Formula, Space group, Theory, Interband ε2 (0.75 eV)
monoclinic PtPTe₄, P2/m, ML-r2SCAN+rVV10, 26.3
CuSnTe2, I-42d, ML-r2SCAN+rVV10, 5.7
Ti3Al2AgPt5Au9, P2/m, ML-r2SCAN, 46.5
tetragonal N₂Mn₄As₅, I4/mmm, ML-r2SCAN, 31.8